Machine-learning estimates, not calculations

Task: estimate the surrogate DFT (r2SCAN) result for Mn$_{\mathrm{i}}$ diffusion in gallium phosphide GaP (space group F$\bar{4}$3m, cubic) (zinc-blende, 1+ charge state).
Answer: migration barrier 0.58 eV